Machine-learning estimates, not calculations

Q: What does ML-r²SCAN+rVV10 give for cubic Rh(111) on top of rhombohedral BaSiF$_6$(11$\bar{2}$0) (remark: this method failed a lab check: work of separation)?
A: The work of separation is 0.41 J/m².

Q: What does ML-r²SCAN+rVV10 give for hexagonal Mg(10$\bar{1}$1) on top of trigonal ThCu$_2$P$_2$(10$\bar{1}$1) (remark: this method failed a lab check: work of separation)?
A: The work of separation is 0.99 J/m².

Q: What does ML-r²SCAN+rVV10 give for hexagonal ScB$_2$(11$\bar{2}$0) on top of orthorhombic Ba$_2$ZnAs$_2$(010) (remark: this method failed a lab check: work of separation)?
A: The work of separation is 1.22 J/m².

Task: estimate the ML-r²SCAN+rVV10 result for tetragonal Ti$_5$Te$_4$(100) on top of hexagonal HfB$_2$(11$\bar{2}$0).
Answer: work of separation 1.19 J/m²

Q: What does ML-r²SCAN+rVV10 give for Pnma GdAlO3(001) on I4/mcm Ba3SiO5(112)?
A: The work of separation is 0.89 J/m².

Task: estimate the ML-r²SCAN+rVV10 result for orthorhombic Sb$_2$Se$_3$(100) on top of tetragonal ZnGeAs$_2$(110).
Answer: work of separation 0.36 J/m²

Task: estimate the ML-r²SCAN+rVV10 result for a Mg(0001)/pseudobrookite-structured Ta$_3$N$_5$(011) stack (remark: this method failed its lab check).
Answer: work of separation 1.33 J/m²

Q: What does ML-r²SCAN+rVV10 give for orthorhombic CaSnO$_3$(010) on top of cubic SrTiO$_3$(110)?
A: The work of separation is 1.9 J/m².

Q: What does ML-r²SCAN+rVV10 give for trigonal Ta$_2$C(0001) on top of tetragonal Sn(101)?
A: The work of separation is 3.36 J/m².

Task: estimate the ML-r²SCAN+rVV10 result for cubic Au(100) on top of cubic CoSi(100).
Answer: work of separation 2.58 J/m²

Q: What does ML-r²SCAN+rVV10 give for Zr(0001) on WB(112) (α-MoB structure) (remark: this method has passed no lab check, and failed one on pairs that react)?
A: The work of separation is 4.57 J/m².

Q: What does ML-r²SCAN+rVV10 give for I4/mmm TiAl3(112) on P63mc ZnO(10-10) (remark: this method failed a lab check: work of separation)?
A: The work of separation is 1.91 J/m².

Q: What does ML-r²SCAN+rVV10 give for hexagonal PtSn(10$\bar{1}$0) on top of orthorhombic Bi$_2$TeO$_5$(100) (remark: this method failed a lab check: work of separation)?
A: The work of separation is 0.51 J/m².

Task: estimate the ML-r²SCAN+rVV10 result for tetragonal Mo$_5$Si$_3$(110) on top of tetragonal Ca$_4$Bi$_2$O(001) (remark: this method failed a lab check: work of separation).
Answer: work of separation 1.34 J/m²

Task: estimate the ML-r²SCAN+rVV10 result for cubic MgCu$_2$(111) on top of trigonal Sc$_2$C(0001).
Answer: work of separation 3.06 J/m²

Q: What does ML-r²SCAN+rVV10 give for cubic LuRh$_2$(111) on top of cubic Rh(100)?
A: The work of separation is 4.7 J/m².

Q: What does ML-r²SCAN+rVV10 give for tetragonal Ni$_3$P(100) on top of hexagonal BaAgP(10$\bar{1}$0) (remark: this method failed a lab check: work of separation)?
A: The work of separation is 2.08 J/m².

Task: estimate the ML-r²SCAN+rVV10 result for orthorhombic TaB(001) on top of tetragonal Y$_2$BiO$_2$(103).
Answer: work of separation 2.01 J/m²

Task: estimate the ML-r²SCAN+rVV10 result for Fm-3m Al(100) on Fm-3m Pt(111).
Answer: work of separation 4.98 J/m²

Q: What does ML-r²SCAN+rVV10 give for cubic NdMg$_2$(111) on top of cubic HfO$_2$(111) (remark: this method failed a lab check: work of separation)?
A: The work of separation is 1.42 J/m².

Q: What does ML-r²SCAN+rVV10 give for monoclinic ZrTe$_3$(001) on top of rhombohedral Bi(0001)?
A: The work of separation is 0.4 J/m².

Q: What does ML-r²SCAN+rVV10 give for tetragonal VNi$_3$(001) on top of cubic YSe(100)?
A: The work of separation is 2.19 J/m².

Task: estimate the ML-r²SCAN+rVV10 result for hexagonal Hf$_5$Ge$_3$(10$\bar{1}$0) on top of cubic Fe(110).
Answer: work of separation 4.34 J/m²

Q: What does ML-r²SCAN+rVV10 give for P-3m1 Sc2C(0001)/Fm-3m Tl2PtCl6(111) (remark: this method failed a lab check: work of separation)?
A: The work of separation is 3.51 J/m².

Q: What does ML-r²SCAN+rVV10 give for tetragonal Hf$_2$Si(001) on top of cubic TaIr$_3$(111)?
A: The work of separation is 5.1 J/m².

Q: What does ML-r²SCAN+rVV10 give for rhombohedral Ni$_3$C(10$\bar{1}$4) on top of tetragonal AgGaTe$_2$(101) (remark: this method failed a lab check: work of separation)?
A: The work of separation is 2.42 J/m².

Q: What does ML-r²SCAN+rVV10 give for P63/mmc NiSb(0001) on Pnma PtSi(011)?
A: The work of separation is 3.1 J/m².

Task: estimate the ML-r²SCAN+rVV10 result for orthorhombic Sc$_2$Te$_3$(001) on top of cubic IrP$_3$(110).
Answer: work of separation 1.46 J/m²

Q: What does ML-r²SCAN+rVV10 give for hexagonal TaB$_2$(10$\bar{1}$2) on top of tetragonal CdZnTe$_2$(100) [zincblende (110)] (remark: this method failed a lab check: work of separation)?
A: The work of separation is 1.89 J/m².

Q: What does ML-r²SCAN+rVV10 give for tetragonal ZnGa$_2$S$_4$(100) on top of 4H SiC(11$\bar{2}$0)?
A: The work of separation is 1.29 J/m².

Q: What does ML-r²SCAN+rVV10 give for orthorhombic Ge$_2$ON$_2$(010) on top of cubic BeSe(110)?
A: The work of separation is 1.87 J/m².

Task: estimate the ML-r²SCAN+rVV10 result for orthorhombic Cu$_3$Al(021) on top of cubic Cr(111).
Answer: work of separation 3.25 J/m²